Machine-learning estimates, not calculations

We ran estimated HSE on Nb on Ga's site next to a vacancy of Ga in wurtzite GaN [P63mc] and found that its binding energy (positive if they attract) (Nb_Ga(+1) + v_Ga(-2) → Nb_Ga–v_Ga(-1)) is 3.14 eV.
When Be on Zn's site next to Cl on O's site in wurtzite ZnO [P63mc] is calculated with ML-HSE, the binding energy (positive if they attract) (between neutral defects) is 0.41 eV.
We ran ML-estimated HSE on S on Ge's site next to interstitial Fe in diamond-cubic Ge [Fd-3m] and found that its binding energy (positive if they attract) (S_Ge(0) + Fe_i(0) → S_Ge–Fe_i(0)) is 0.87 eV.
When Sc on Al's site next to interstitial Fe in rhombohedral LaAlO3 [R-3c] is calculated with ML-estimated HSE, the binding energy (positive if they attract) (Sc_Al(0) + Fe_i(0) → Sc_Al–Fe_i(0)) is 0.29 eV.
We ran ML-predicted HSE on Ag on Al's site next to P on As's site in zinc-blende AlAs [F-43m] and found that its binding energy (positive if they attract) (Fermi level at mid-gap) is 0.31 eV.
When the Al_Si-Co_i complex in zircon-type hafnium(IV) silicate is calculated with estimated HSE, the binding energy (positive if they attract) (Al_Si(-1) + Co_i(-1) → Al_Si–Co_i(-2)) is -0.23 eV.
We ran ML-predicted HSE on C on O's site next to interstitial Ni in wurtzite BeO [P63mc] and found that its binding energy (positive if they attract) (C_O(-2) + Ni_i(-2) → C_O–Ni_i(-4)) is -0.61 eV.
We ran estimated HSE on an oxygen interstitial paired with vanadium at an interstitial site in indium gallium zinc oxide (InGaZnO4) [P2/m] (ordered arrangement of the alloy atoms) and found that its binding energy (positive if they attract) (between neutral defects) is 2.04 eV.